| formula | symmetry | system | functional | result |
|---|---|---|---|---|
| W2V9Hf6Cs3O42 | R-3c | at 300 K | ML-r²SCAN | κL (isotopically pure) 1.00 W/(m K) |
| Ba12TlIn3N12 | P63/m | - | ML-r²SCAN | r2SCAN-BTE orientationally averaged lattice thermal conductivity at 300 K in the isotopically pure limit 1.14 W/(m K) |
| Be4HgTe4S | Imm2 | at 300 K | ML-r²SCAN | κL (isotopically pure) 5.5 W/(m K) |
| Lu2BaSe4 | Pnma | at 300 K | ML-r2SCAN+rVV10 | κL (isotopically pure) 2.83 W/(m K) |